# Output of a DFT surrogate for materials that may not exist

SnCaSc$_{2}$O$_{5}$ (P4/mmm), (001) surface plane
functional: ML-r²SCAN
surface energy γ: 0.37 J m-2

Co (0001)/NaTaO$_{3}$ (010) (orthorhombic perovskite structure)
functional: ML-r²SCAN+rVV10 with HSE06 band edges
electron Schottky barrier: 0.40 eV

AuAlWO$_{6}$ (P222)
functional: ML-r²SCAN and HSE06
clamped-ion dielectric permittivity ε(∞): 4.86

C$_{14}$H$_{11}$NO$_{2}$S (P$\bar{1}$)
functional: ML-r²SCAN+rVV10
effective mass of a hole (m*$_{h}$): 8.4 mₑ